Surrogate-model predictions

At the surrogate r²SCAN+rVV10 level, cubic HfRu(110) on a tetragonal Rb2CaH4(001) substrate (remark: this method failed a lab check: work of separation) shows a work of separation of 0.82 J/m².

According to surrogate r²SCAN+rVV10, cubic ZnGa2O4(100) on an orthorhombic Sr2Nb2O7(010) substrate has a work of separation of 0.93 J/m².

According to surrogate r²SCAN+rVV10, orthorhombic Ti9Se2(010) on a cubic ScSe(100) substrate has a work of separation of 1.17 J/m².

At the surrogate r²SCAN+rVV10 level, Pm-3m BaMoO3(111) on Pm-3m NbO(100) shows a work of separation of 2.69 J/m².

At the surrogate r²SCAN+rVV10 level, Pm-3m SrMg(100) on Fm-3m ZrN(100) shows a work of separation of 1.54 J/m².

At the surrogate r²SCAN+rVV10 level, rhombohedral Sb(0001) on a cubic Nb3Sn(111) substrate shows a work of separation of 2.21 J/m².

At the surrogate r²SCAN+rVV10 level, Al(001)/Sr-terminated SrVO3(001) (cubic perovskite type) (remark: this method has passed no lab check, and failed one on pairs that react) shows a work of separation of 0.77 J/m².

At the surrogate r²SCAN+rVV10 level, I4/mmm WSi2(101) on R-3m CuFeO2(01-12) (remark: this method failed a lab check: work of separation) shows a work of separation of 1.89 J/m².

At the surrogate r²SCAN+rVV10 level, tetragonal TiAl(001) on a cubic Sc3InN(100) substrate shows a work of separation of 2.99 J/m².

At the surrogate r²SCAN+rVV10 level, monoclinic Hf2Te(001) on a hexagonal Si3N4(10-10) substrate (remark: this method failed a lab check: work of separation) shows a work of separation of 1.95 J/m².

According to surrogate r²SCAN+rVV10, rhombohedral Sr2NBr(10-14) on a trigonal SrMg2Sb2(0001) substrate has a work of separation of 1.04 J/m².

At the surrogate r²SCAN+rVV10 level, Im-3m W(100) on I-42m Cu2CdSnTe4(001) (remark: this method failed a lab check: work of separation) shows a work of separation of 2.73 J/m².

According to surrogate r²SCAN+rVV10, Pm-3m Ti3InN(100) on P21/m HfTe3(001) has a work of separation of 1.85 J/m².

At the surrogate r²SCAN+rVV10 level, P63/mmc Ti2GaC(0001) on Fm-3m NiSi2(110) shows a work of separation of 4.35 J/m².

At the surrogate r²SCAN+rVV10 level, orthorhombic CaZrO3(010) on a cubic KMgF3(100) substrate shows a work of separation of 1.97 J/m².

At the surrogate r²SCAN+rVV10 level, cubic Pt(110) on a tetragonal InGaP2(112) [zincblende (110)] substrate (remark: this method failed a lab check: work of separation) shows a work of separation of 3.6 J/m².

At the surrogate r²SCAN+rVV10 level, cubic PtIn2(110) on a cubic PdSb2(100) substrate shows a work of separation of 1.39 J/m².

At the surrogate r²SCAN+rVV10 level, hexagonal Co(0001) on a cubic V3Ge(110) substrate shows a work of separation of 4.69 J/m².

According to surrogate r²SCAN+rVV10, Sn(100) on YOF(0001) (rhombohedral oxyfluoride structure) (remark: this method failed a lab check: a work of adhesion's change between two substrates) has a work of separation of 0.32 J/m².

At the surrogate r²SCAN+rVV10 level, orthorhombic Hf3AlN(010) on a cubic PtSn2(110) substrate shows a work of separation of 3.5 J/m².

At the surrogate r²SCAN+rVV10 level, La(111)/Zr-terminated SrZrO3(010) (orthorhombic perovskite type) (remark: this method failed a lab check: a work of adhesion's change between two substrates) shows a work of separation of 1.85 J/m².

At the surrogate r²SCAN+rVV10 level, tetragonal Bi2MgO6(110) on an orthorhombic BaMgF4(010) substrate shows a work of separation of 0.52 J/m².

At the surrogate r²SCAN+rVV10 level, cubic MgAu(111) on a cubic CeO2(111) substrate (remark: this method failed a lab check: work of separation) shows a work of separation of 1.51 J/m².

According to surrogate r²SCAN+rVV10, P-3m1 CaCd2As2(0001) on F-43m InAs(111)A has a work of separation of 0.7 J/m².